A fitted model's guesses for real and hypothetical materials (not first-principles results)

We ran ML-r2SCAN on Sm(SO3)Cl [P-1] and found that its bulk modulus is 36.8 GPa. We ran ML-r2SCAN on the (10-14) surface of BaCO3 [R-3c] and found that its ionization potential is 5.21 eV. We ran ML-r2SCAN on Rb2BaGeTe4 [I-42m] and found that its shear modulus is 8.6 GPa. When amorphous Zr0.6La0.4O1.1N0.47 on GaN is calculated with ML-r2SCAN with hybrid band edges (remark: a learned potential made the glass; this method failed a lab check), the electron barrier is 1.02 eV. When amorphous In59Sc24Ga11Sn6 oxide is calculated with ML-r2SCAN (remark: a learned potential made the glass), the static dielectric constant is 16.4. We ran ML-r2SCAN+rVV10 with HSE06 band edges on Pm-3m TmAu(110) on P3m1 CuScS2(11-20) (remark: this method failed a lab check; 4f levels left out) and found that its electron barrier is 0.41 eV. We ran ML-r2SCAN+rVV10 on B-terminated AlB2(0001) covered by TiN(001) (remark: this method failed a lab check) and found that its work of separation is 1.99 J/m². We ran ML-r2SCAN on crystalline Mo3ScC4 on a-HfSiO4 (remark: a learned potential made the glass) and found that its unrelaxed work of separation is 1.37 J/m². We ran ML-r2SCAN+U on Ca2AgNi2V3O12 [I41/acd] and found that its shear modulus is 52 GPa. When ZrCuGa [Pnma] is calculated with ML-r2SCAN, quasi-harmonic to first order, the mean linear thermal expansion at 300 K by r2SCAN is 10.6 10⁻⁶/K. When KBr(110) covered by Mg(0001) is calculated with ML-r2SCAN+rVV10 (remark: this method failed a lab check), the work of separation is 0.26 J/m². When amorphous Si0.78Zr0.22O0.633N0.911 is calculated with ML-r2SCAN with HSE06's shift (remark: a learned potential made the glass; this method failed a lab check), the predicted Tauc gap is 3.66 eV. We ran ML-HSE06 on SrTiO3 [Cm] and found that its electronic permittivity is 4.82. When Ba3Ra3Gd2Al4O15 [C2] is calculated with ML-r2SCAN, quasi-harmonic to first order, the mean linear thermal expansion at 300 K by r2SCAN is 10.5 10⁻⁶/K. We ran ML-r2SCAN with hybrid band edges on the a-Nd0.7Zr0.3O1.65/InGaAs2 interface (remark: a learned potential made the glass; this method failed a lab check; 4f levels left out) and found that its electron barrier is 2.65 eV. When the point defect V_{O} in KBiP4O12 [P21] (in the growth that favours it most) is calculated with ML-r2SCAN with HSE06 band edges (remark: further charges may be stable), the formation energy with Fermi level in mid gap is 1.09 eV.